Estimated by a model fitted to DFT

## LiGa(100) on molybdenum disilicide (101)
ML-estimated r²SCAN+rVV10 results
work of separation: 2.02 J/m²

## BiTi8O7(010) on RbDyS2(10-14)
ML-estimated r²SCAN+rVV10 results
remark: this method failed a lab check: work of separation
work of separation: 1.09 J/m²

## B13C2(01-12) on Bi2GeO5(110)
ML-estimated r²SCAN+rVV10 results
remark: this method failed a lab check: work of separation
work of separation: 1.92 J/m²

## R3m GeTe(11-20) on Cmc21 Sr2Nb2O7(010)
ML-estimated r²SCAN+rVV10 results
work of separation: 0.35 J/m²

## Nb3Te(111) on hexagonal boron nitride (0001)
ML-estimated r²SCAN+rVV10 results
remark: this method failed a lab check: work of separation
work of separation: 0.66 J/m²

## P63/mmc Zr2InN(0001) on P63/m Nb3S4(11-20)
ML-estimated r²SCAN+rVV10 results
work of separation: 2.83 J/m²

## tungsten carbide (10-10) on titanium diantimonide (110)
ML-estimated r²SCAN+rVV10 results
work of separation: 2.9 J/m²

## Pm-3m TlCl(100) on I4/mmm Ba2ZrO4(001)
ML-estimated r²SCAN+rVV10 results
work of separation: 0.35 J/m²